Estimated by a model fitted to DFT

Task: estimate the surrogate r2SCAN+rVV10 result for Pm-3n V3Ge(110) on Pnma CaSnO3(001) (remark: this method failed a lab check: work of separation).
Answer: ideal work of separation 4 J/m2

Task: estimate the surrogate r2SCAN+rVV10 result for an orthorhombic BaH2 (001)/α-Mg3Sb2 (0001) junction.
Answer: ideal work of separation 1 J/m2

Q: What does surrogate r2SCAN+rVV10 give for a tetragonal ZrSiS (001)/cubic SrS (100) junction (remark: this method failed a lab check: work of separation)?
A: The ideal work of separation is 0.4 J/m2.

Task: estimate the surrogate r2SCAN+rVV10 result for a tetragonal ZrH2 (101)/orthorhombic AuSn4 (010) junction.
Answer: ideal work of separation 1.4 J/m2

Task: estimate the surrogate r2SCAN+rVV10 result for a bcc Cr (111)/cubic LuPd (111) junction.
Answer: ideal work of separation 3 J/m2

Q: What does surrogate r2SCAN+rVV10 give for Pm-3m ErMg(111) on P-31c Ti6O(10-10)?
A: The ideal work of separation is 3.2 J/m2.

Q: What does surrogate r2SCAN+rVV10 give for a cubic Ni3Ge (100)/monoclinic MgV2O6 (001) junction (remark: this method failed a lab check: work of separation)?
A: The ideal work of separation is 1.8 J/m2.

Q: What does surrogate r2SCAN+rVV10 give for a hexagonal MgB2 (0001)/cubic TiC (100) junction?
A: The ideal work of separation is 3.8 J/m2.